Q: What does ML-r2SCAN+rVV10 give for AlHf6Pt4Sc9 (Amm2)?
A: The shear modulus is 45.9 GPa.

Q: What does ML-r2SCAN meta-GGA give for HfRuS6Ti2 (P312)?
A: The shear modulus is 58 GPa.

Q: What does ML-r2SCAN+rVV10 give for Cd5FeGe2Li6Sb2 (Ima2)?
A: The shear modulus is 29.8 GPa.

Task: estimate the ML-r2SCAN meta-GGA result for CaMg2Pd8Rh4Si9 (Amm2).
Answer: shear modulus 63 GPa

Q: What does ML-r2SCAN meta-GGA give for Sr2ZnAs2 (Cmc21)?
A: The shear modulus is 27.1 GPa.

Task: estimate the ML-r2SCAN meta-GGA result for Al2Bi2Ge2LiMg (P-4m2).
Answer: shear modulus 16.7 GPa

Q: What does ML-r2SCAN meta-GGA give for Ca4Cu9Dy2Ge12Mn3 (P1)?
A: The shear modulus is 47.6 GPa.

Task: estimate the ML-r2SCAN meta-GGA result for BaIn8Li4 (I4/mmm).
Answer: shear modulus 19.1 GPa